Estimates for ideal, clean interfaces

Compound  Functional  Work of separation (WoS) [J/m^2]
Pm-3m PdCu3(110) on Fm-3m Pb(100)  surrogate r2SCAN+rVV10  2.36